Approximate values from a learned model for real and hypothetical materials (not first-principles results).

At the ML-r2SCAN+rVV10 level, TiSi(110) covered by Ni(111) (remark: this method failed a lab check) shows an interfacial cleavage energy of 3.84 J m⁻².
At the ML-r2SCAN+rVV10 level, a-W–Se–S (11 at.% W, 24 at.% Se and 65 at.% S) (remark: a learned potential made the glass) shows a mass density (ρ) of 3.26 g/cc.
At the ML-DFT (r2SCAN) level, Li14CaSi4 (space group I-42d, tetragonal) shows a m_h of 0.61 m₀.
According to ML-DFT (r2SCAN), lanthanum in tantalum at 900 K has a free energy change per solute atom on segregation from the bulk to grain boundaries of -1.30 eV.
According to ML-DFT (r2SCAN), Mg3Al20Co5Cu2 (space group I4/mmm, tetragonal) has a G of 60 GPa.
According to ML-DFT (r2SCAN), HoBi2O4H (space group P4/mmm, tetragonal) (temp. 300 K) has an isotopically pure lattice thermal conductivity of 6.0 W m-1 K-1.
According to ML-DFT (r2SCAN), RbIn3Cr2V2Cl10F2 (space group P1, triclinic) has an enthalpy of formation of -1.59 eV per atom.
At the ML-DFT (r2SCAN) level, TaI2 (space group Fd-3m) shows a predicted energy band gap of 0.80 eV.
According to ML-DFT (r2SCAN), the (001) surface of SrLaP4Pd5Au5 (space group I4/mmm) has a work function Φ of 4.26 eV.
According to ML-HSE06 + spin-orbit coupling, Al0.3125Ga0.6875As/Al0.75Ga0.25As0.625Sb0.375 on GaP(001) (remark: this method failed a lab check) has a band offset VBM(Al0.3125Ga0.6875As) − VBM(Al0.75Ga0.25As0.625Sb0.375) of -0.44 eV.
At the ML-hybrid DFT (HSE06) level, MgPt2SnSi (space group P4/nmm, tetragonal) shows a predicted energy band gap of 0.00 eV.
According to ML-r2SCAN+rVV10, a-In–Te–Se (20 at.% In, 27 at.% Te and 53 at.% Se) (remark: a learned potential made the glass) has an elastic modulus of 23.6 GPa.
According to ML-hybrid DFT (HSE06), C on P's site in SrZnPF (space group P4/nmm) (remark: further charges may be stable) has a (-1/0) defect level above the top of the valence band of 0.58 eV.
At the ML-r2SCAN+rVV10 level, BaS3(101) on top of AlInP2(112) [zincblende (110)] (remark: this method failed a lab check) shows a work of separation (WoS) of 0.71 J m⁻².
At the ML-DFT (r2SCAN) level, BaRaFe2O5 (space group Pbca, orthorhombic) shows a κ_L (avg., isotopically pure, 300 K, r2SCAN-BTE) of 1.61 W m-1 K-1.
At the ML-DFT (r2SCAN) level, a neutral oxygen vacancy defect in ordered inverse spinel MgIn2O4 (space group P4_122, tetragonal) (O-rich conditions) shows an E_form of 4.26 eV.
According to ML-DFT (PBEsol), TaNbB3 (space group I-4) has an electron-phonon resistivity at 300 K of 9.7 μΩ·cm.
At the ML-r2SCAN+rVV10 with HSE06 band edges level, BaMg2P2(10-11) covered by K2O(111) shows a band offset VBM(K2O) − VBM(BaMg2P2) of -1.03 eV.
At the ML-r2SCAN+rVV10 with HSE06 band edges level, a Ti5Te4(110)/Na3AgO2(001) stack (remark: this method failed a lab check) shows a barrier height Φ_Bn of 0.77 eV.
At the ML-DFT (r2SCAN) level, SrSc3InO2 (001) (space group P4/nmm, tetragonal) shows a work function Φ of 2.28 eV.
According to ML-DFT (r2SCAN), CoTi2P (210) (space group Pnma, orthorhombic) has a work function Φ of 4.11 eV.
At the ML-DFT (r2SCAN) level, Hf3ZrTi2O12 (10-10) (space group P6_3, hexagonal) (from the bulk band edges) shows an ionization potential of 7.72 eV.
At the ML-r2SCAN+rVV10 level, C19H15SeO4 (space group P-1, triclinic) shows a m_e* of 7.0 m₀.
At the ML-r2SCAN, quasi-harmonic to first order level, ZnV2C2 (space group R-3m) shows an average linear CTE at room temperature (r2SCAN) of 8.9 ppm/°C.
At the ML-r2SCAN+rVV10 with HSE06 band edges level, RbPrSe2(0001) covered by Ag2ZnSnS4(001) (remark: 4f levels left out) shows a band offset VBM(Ag2ZnSnS4) − VBM(RbPrSe2) of -0.51 eV.
According to an ML model of a dielectric-dependent hybrid + spin-orbit coupling, β-Al0.25In0.25Ga1.5O3/β-Al0.5Ga1.5O3 on β-Al0.25In0.25Ga1.5O3(−201) (remark: this method failed a lab check) has a band offset VBM(β-Al0.25In0.25Ga1.5O3) − VBM(β-Al0.5Ga1.5O3) of 0.08 eV.
According to ML-r2SCAN+rVV10 with HSE06 band edges, PbSe(100) covered by MgCN2(01-12) has a band offset VBM(MgCN2) − VBM(PbSe) of -1.78 eV.
According to ML-r2SCAN with HSE06 band edges, the BePd/3C-SiC(100) metal-semiconductor junction (remark: this method failed a lab check) has a barrier height Φ_Bn of 0.62 eV.
According to ML-DFT (r2SCAN), La2Rh3C2 (space group P1, triclinic) has a predicted energy band gap of 0.00 eV.
According to ML-r2SCAN+rVV10, TiSi2(010) [Cmcm] on top of ScF3(110) (remark: this method failed a lab check) has a work of separation (WoS) of 1.09 J m⁻².
At the ML-r2SCAN+rVV10 level, Al3Sc(111) on MgF2(101) (rutile structure) (remark: this method failed a lab check) shows an interfacial cleavage energy of 0.55 J m⁻².
According to ML-DFT (r2SCAN), crystalline Ti deposited on amorphous HfSiO4, with 2 interfacial O atoms per nm² (remark: a learned potential made the glass; this method failed a lab check) has an effective gate work function φ_m,eff of 3.90 eV.